These calculated values have been blurred a little, so none is exact.

The approximate r2SCAN functional places the metastable (+1/0) thermodynamic transition level above the valence band edge for a complex of a carbon-for-aluminum substitution and a zirconium-for-aluminum substitution in alpha-Al2O3 (remark: C_Al–Zr_Al(0) has rearranged away from the named sites) at about 3.57 eV.
For rhombohedral RbSmSe2(10-14) on top of tetragonal InGaAs2(100) [zincblende (110)] (remark: 4f levels left out), the valence-band offset (film minus the substrate) expected from approximate r2SCAN+rVV10 with HSE06 band edges is about -0.16 eV.
Turning to substitutional S on Ge or Si sites at the Ge/Si(111) interface (incorporated dose: 1.95x10^14 at/cm2), the approximate r2SCAN relative energy (Si site in the 2nd Si atomic layer vs. main interface site) amounts to 0.01 eV.
Using approximate HSE06, we find that the ΔE_m ([0 1 0] direction) for oxygen-vacancy-assisted migration of oxygen-site carbon in anatase TiO2 (q=0) is 2.02 eV.
[approximate HSE06] The relative solute energy in bulk Si0.5Ge0.5 (solute in bulk Ge taken as zero) for substitutional Te on Ge or Si sites at the Si0.5Ge0.5/Ge(001) interface (incorporated dose: 1.55x10^14 at/cm2) (remark: the alloy is an ordered stand-in) is -0.17 eV.
For Y0.5Bi0.5ScO3/CaHf0.25Ti0.75O3 on NaTaO3(001), approximate dielectric-dependent hybrid + spin-orbit coupling gives the valence-band offset (first layer minus the second layer) as about 1.02 eV.
Within the approximate r2SCAN (Ansatz, unrelaxed) approximation, the bulk-to-site segregation energy for As for Si in plane 3 (site 1, with 4 Si as neighbours) at a contact of amorphous Ti0.33Si0.67 on Si, sample 4 takes the value -0.59 eV.
As for a complex of interstitial hydrogen and interstitial hydrogen in cubic Y2O3, the metastable (+2/+1) thermodynamic transition level below the conduction band edge with approximate HSE06 comes out at about 1.0 eV.
